According to ML-r²SCAN, TmTaC2 (Pnma, No. 62) has a width of the hyperbolic frequency range of 0.000 eV.
According to ML-r²SCAN, Mg2CuFe (P21/m, No. 11) has a C11 of 121 GPa.